{"compound": "RaZnF4", "space_group": "Cmc21", "method": "ML-r2SCAN+U and HSE06", "low-frequency dielectric constant": 11.3}
{"compound": "BaGeB2S6", "space_group": "P1", "method": "ML-r2SCAN", "low-frequency dielectric constant": 10.8}
{"compound": "GaNi2FeO6", "space_group": "P-1", "method": "ML-r2SCAN+U and HSE06", "low-frequency dielectric constant": 14.9}
{"compound": "Na2CdSiO4", "space_group": "I-42m", "method": "ML-r2SCAN", "low-frequency dielectric constant": 6.8}
{"compound": "SnGe2O6", "space_group": "C2", "method": "ML-r2SCAN", "low-frequency dielectric constant": 5.89}
{"compound": "Na4SnTe4", "space_group": "P-421c", "method": "ML-r2SCAN+rVV10", "low-frequency dielectric constant": 9.4}
{"compound": "Cs2Sn(NH2)6", "space_group": "P-3", "method": "ML-r2SCAN", "low-frequency dielectric constant": 6.6}
{"compound": "Zr6O9(BO3)N", "space_group": "P-6", "method": "ML-r2SCAN", "low-frequency dielectric constant": 23.3}